Read every value below as a machine-learned estimate of what the stated method would give, not as a calculation or measurement. Some random noise has been added.

If estimated HSE06 is used for a Ga-on-Si substitution neighboring an In-on-Ge substitution in zinc-blende SiGe (alloy in an ordered configuration), the resulting pair binding energy (positive = bound) for neutral pair from neutral constituents is about 0.38 eV.
Based on estimated HSE06, the complex binding energy for neutral pair from neutral constituents (energy released on pairing) for As on O's site next to Mo on Ti's site in anatase TiO2 (I41/amd) is estimated at about 0.4 eV.
At the estimated HSE06 level, the association energy for neutral defects (positive if bound) for Na_Ge-W_Ge in α-germanium is about 1.79 eV.
The work of adhesion (energy per area to part the interface into relaxed surfaces, leaving the impurity where the energy is lower) for an overlayer of Mg (0001) on B-terminated MgB₂ (0001) (aluminium diboride type) with Mn at 0.71 monolayer coverage at the buried interface (remark: not checked against measurements), according to estimated r2SCAN, is about 2.8 J/m².
In the case of the P-on-Si substitution at the interface of V₃Ge on Si (111) (remark: an idealized interface), the segregation energy per atom (most stable interface position minus a position inside the semiconductor) from estimated r2SCAN is about -1.2 eV.
The entry for Se on a host lattice site at the interface between IrGa (relaxed from COD 1523837) and Si (110) (remark: an idealized interface) records the estimated r2SCAN interface segregation energy (referenced to the dopant inside the semiconductor, negative if the best interface site attracts it) as -1.4 eV.
Evaluating the work of separation (relaxed, with the impurity staying on whichever surface gives the lower energy) for Tl (0001) on V-terminated VB₂ (0001) (aluminium diboride type) with 8.6 atoms/nm² of C where the two meet (remark: not checked against measurements) with estimated r2SCAN gives 1.2 J/m².
Going by estimated HSE06, the binding energy of the added interstitial for an interstitial Pt atom attached to a vacancy decorated with three Al on adjacent substitutional sites in silicon-I (remark: all defects neutral) should be 3.63 eV.
